Compound	Space group	Theory	ρλ along the worst axis [×10⁻¹⁶ Ω m²]
Cu₅Zn₂Ir intermetallic	I4/mmm, tetragonal	ML-r2SCAN meta-GGA	13.0
TlAg6O8(NO3)	Fmm2	ML-r2SCAN meta-GGA	48.4
Pt3Pd4	P42/nmc	ML-r2SCAN meta-GGA	7.0
MnCu4Zn	C2/m	ML-r2SCAN meta-GGA	13.8
Ca₂Zn₁₂Ga₇ intermetallic	P-3, trigonal	ML-r2SCAN meta-GGA	21.8
ZrNi₅Sb (zirconium nickel antimonide)	P4/mmm, tetragonal	ML-r2SCAN meta-GGA	37.6
W₂ZrC₃ (tungsten zirconium carbide)	Pnma, orthorhombic	ML-r2SCAN meta-GGA	32.1
Re₃As₃RuW	P-4m2, tetragonal	ML-r2SCAN meta-GGA	51
Sr2LaIr3Bi4	P-4m2	ML-r²SCAN+rVV10	54
Mg₅Ge₆ (magnesium germanide)	C2/m, monoclinic	ML-r2SCAN meta-GGA	35.7
Fe5Mo6V	Immm	ML-r2SCAN meta-GGA	14.3
CoOIr	Pmma, orthorhombic	ML-r²SCAN+rVV10	72
La₂YPd₄Si₃ (lanthanum yttrium palladium silicide)	P-4m2, tetragonal	ML-r2SCAN meta-GGA	33.0
Ti3Rh5	Pbam	ML-r2SCAN meta-GGA	25.9
Pd3MnCu	P21/m	ML-r2SCAN meta-GGA	22.6
Ga2Si	I4/mmm	ML-r2SCAN meta-GGA	7.1